Output of a DFT surrogate for materials that may not exist (not first-principles results).

ML-HSE06+SOC run on In0.125Ga0.875As0.1875Sb0.8125/InP on InSb(001) (remark: this method failed a lab check) finished: conduction-band edge of the second layer above that of the first layer = -0.07 eV
ML-HSE06+SOC run on In0.4375Al0.1875Ga0.375As–In0.8125Al0.1875As0.875P0.125 heterointerface on a (110) In0.5625Al0.4375As substrate (remark: this method failed a lab check) finished: conduction-band edge of the second layer above that of the first layer = 0.04 eV
ML-HSE06+SOC run on Ge–GaAs0.625P0.375 heterointerface on a (001) GaAs substrate (remark: this method failed a lab check) finished: conduction-band edge of the second layer above that of the first layer = 0.20 eV
ML-HSE06+SOC run on AlAs0.6875Sb0.3125–In0.3125Al0.6875P heterointerface on a (001) GaAs substrate (remark: this method failed a lab check) finished: conduction-band edge of the second layer above that of the first layer = -0.10 eV
ML-HSE06+SOC run on Si0.5625Ge0.4375–Si0.5Ge0.5 heterointerface on a (001) Si substrate (remark: this method failed a lab check) finished: conduction-band edge of the second layer above that of the first layer = 0.03 eV
ML-HSE06+SOC run on In0.625Al0.25Ga0.125As0.3125P0.6875/ZnS0.875Se0.125 on Hg0.125Zn0.875S(001) (remark: this method failed a lab check) finished: conduction-band edge of the second layer above that of the first layer = 0.30 eV
ML-HSE06+SOC run on InP–In0.875Al0.125As heterointerface on a (001) InSb substrate (remark: this method failed a lab check) finished: conduction-band edge of the second layer above that of the first layer = -0.20 eV
ML-HSE06+SOC run on Zn0.5Cd0.5Te–Hg0.125Mg0.875S0.25Se0.4375Te0.3125 heterointerface on a (001) ZnTe substrate (remark: this method failed a lab check) finished: conduction-band edge of the second layer above that of the first layer = -0.27 eV
ML-HSE06+SOC run on ZnTe/In0.6875Al0.3125As0.4375P0.5625 on InAs(001) (remark: this method failed a lab check) finished: conduction-band edge of the second layer above that of the first layer = -0.94 eV
ML-HSE06+SOC run on In0.6875Al0.3125As–MgS0.5Se0.5 heterointerface on a (110) InP substrate (remark: this method failed a lab check) finished: conduction-band edge of the second layer above that of the first layer = 0.64 eV
ML-HSE06+SOC run on Al0.6875Ga0.3125As0.5P0.5/In0.4375Ga0.5625P on InP(110) (remark: this method failed a lab check) finished: conduction-band edge of the second layer above that of the first layer = -0.22 eV
ML-HSE06+SOC run on Cd0.0625Mg0.9375S0.75Te0.25–In0.75Al0.25P heterointerface on a (110) GaP0.25Sb0.75 substrate (remark: this method failed a lab check) finished: conduction-band edge of the second layer above that of the first layer = -0.52 eV